| formula | method | remark | hole barrier from the first layer into the second [eV] |
|---|---|---|---|
| SrZr0.25Hf0.75O3/KNbO3 on NdGaO3(001) | an ML model of a dielectric-dependent hybrid with spin–orbit coupling | this method failed a lab check | -0.22 |
| Ca0.5Pb0.5SnO3/SrSnO3 on YLuO3(001) | an ML model of a dielectric-dependent hybrid with spin–orbit coupling | this method failed a lab check | 1.28 |
| SrTiO<sub>3</sub>/AgSbO<sub>3</sub> heterostructure on a (001) LaAlO<sub>3</sub> substrate | an ML model of a dielectric-dependent hybrid with spin–orbit coupling | this method failed a lab check | -0.47 |
| K<sub>0.5</sub>Na<sub>0.5</sub>TaO<sub>3</sub>/Sr<sub>0.5</sub>Pb<sub>0.5</sub>Zr<sub>0.5</sub>Hf<sub>0.5</sub>O<sub>3</sub> heterostructure on a (001) KNbO<sub>3</sub> substrate | an ML model of a dielectric-dependent hybrid with spin–orbit coupling | this method failed a lab check | -0.98 |
| AgSbO<sub>3</sub>/YAlO<sub>3</sub> heterostructure on a (001) SrZrO<sub>3</sub> substrate | an ML model of a dielectric-dependent hybrid with spin–orbit coupling | this method failed a lab check | 0.73 |
| SrHfO<sub>3</sub>/KTa<sub>0.5</sub>Nb<sub>0.5</sub>O<sub>3</sub> heterostructure on a (001) LaScO<sub>3</sub> substrate | an ML model of a dielectric-dependent hybrid with spin–orbit coupling | this method failed a lab check | -0.50 |
| SrHf<sub>0.5</sub>Ge<sub>0.5</sub>O<sub>3</sub>/NaSbO<sub>3</sub> heterostructure on a (001) Sr<sub>0.5</sub>Ca<sub>0.5</sub>Zr<sub>0.75</sub>Ti<sub>0.25</sub>O<sub>3</sub> substrate | an ML model of a dielectric-dependent hybrid with spin–orbit coupling | this method failed a lab check | 0.22 |
| β-(In<sub>0.25</sub>Ga<sub>0.75</sub>)<sub>2</sub>O<sub>3</sub>/β-Al<sub>0.25</sub>In<sub>0.5</sub>Ga<sub>1.25</sub>O<sub>3</sub> heterostructure on a (010) β-Al<sub>0.5</sub>In<sub>0.5</sub>GaO<sub>3</sub> substrate | an ML model of a dielectric-dependent hybrid with spin–orbit coupling | this method failed a lab check | -0.09 |
| PbHfO<sub>3</sub>/SrHfO<sub>3</sub> heterostructure on a (001) La<sub>0.5</sub>Bi<sub>0.5</sub>ScO<sub>3</sub> substrate | an ML model of a dielectric-dependent hybrid with spin–orbit coupling | this method failed a lab check | 1.27 |
| YInO<sub>3</sub>/CaHfO<sub>3</sub> heterostructure on a (001) Sr<sub>0.5</sub>Ca<sub>0.5</sub>TiO<sub>3</sub> substrate | an ML model of a dielectric-dependent hybrid with spin–orbit coupling | this method failed a lab check | 0.66 |
| β-Al<sub>0.25</sub>In<sub>0.25</sub>Ga<sub>1.5</sub>O<sub>3</sub>/β-(Al<sub>0.625</sub>Ga<sub>0.375</sub>)<sub>2</sub>O<sub>3</sub> heterostructure on a (010) β-Ga<sub>2</sub>O<sub>3</sub> substrate | an ML model of a dielectric-dependent hybrid with spin–orbit coupling | this method failed a lab check | 0.07 |
| LaAl<sub>0.5</sub>Y<sub>0.5</sub>O<sub>3</sub>/LaScO<sub>3</sub> heterostructure on a (001) SrZr<sub>0.5</sub>Hf<sub>0.5</sub>O<sub>3</sub> substrate | an ML model of a dielectric-dependent hybrid with spin–orbit coupling | this method failed a lab check | 0.00 |